Values estimated by a neural network for known or invented materials:

| Crystal | Method | VBO (KMgF3 − InGaAs2) [eV] |
|---|---|---|
| cubic potassium magnesium fluoride (100)/tetragonal InGaAs2 (001) [zincblende (100)] stack, fit 2 | ML-r2SCAN+rVV10 with HSE06 band edges | -5.20 |